Q: What does an ML model of a learned potential give for a-Si-Y-O-N (cation ratio Si:Y = 81:19, N/(N+O) = 0.4)?
A: The density is 3.20 g cm⁻³.

Q: What does an ML model of a learned potential give for a-Ga–Ge–As–Se (29 at.% Ga, 12 at.% Ge, 38 at.% As and 21 at.% Se)?
A: The density is 4.76 g cm⁻³.

Task: estimate the ML model of a learned potential result for a-Y0.59Al0.27Si0.14Ox.
Answer: density 4.29 g cm⁻³

Q: What does an ML model of a learned potential give for a-Ga–Ge–As–S (21 at.% Ga, 23 at.% Ge, 13 at.% As and 43 at.% S)?
A: The density is 3.79 g cm⁻³.

Q: What does an ML model of a learned potential give for a-Ga–As–S (28 at.% Ga, 15 at.% As and 57 at.% S)?
A: The density is 3.26 g cm⁻³.

Q: What does an ML model of a learned potential give for amorphous Si55Ta21Mg14Al10 oxynitride with 37% N?
A: The density is 4.13 g cm⁻³.

Q: What does an ML model of a learned potential give for a-As–Sb–Te–Se (25 at.% As, 7 at.% Sb, 30 at.% Te and 38 at.% Se)?
A: The density is 4.94 g cm⁻³.

Q: What does an ML model of a learned potential give for amorphous Al51Ta23Sb20Ti6 oxide?
A: The density is 4.62 g cm⁻³.